Neural-network predictions for known or invented materials (not simulated directly).

ordered Hg0.5Cd0.5F2 (space group I4/mcm) was studied in ML-r²SCAN, where its effective mass of holes equals 5.5 m_0. Within ML-r2SCAN+U+rVV10, Mn8CdBr18 (space group C2/m) is found to have an effective mass of holes of 3.3 m_0.